compound  method  valence offset (film less substrate) [eV]
Si3Ge(110) [P-4m2] [diamond structure (100)] on top of Zn2V2O7(110) [C2/m]  ML-r²SCAN+rVV10 with HSE06 band edges  2.80
BaF2(110) [Fm-3m] on top of Ga2O3(100) [C2/m]  ML-r²SCAN+rVV10 with HSE06 band edges  -1.91
Na2S(111) [Fm-3m] on top of Sr2PdO3(101) [Immm], coincidence cell 2  ML-r²SCAN+rVV10 with HSE06 band edges  -0.68
TiO2(112) [I41/amd] on top of WS2(0001) [P63/mmc]  ML-r²SCAN+rVV10 with HSE06 band edges  -3.12